Estimates, from a fitted model

In Am2Ti6Li3Ag3, ML-estimated volume per atom is 18.93 Å³/atom.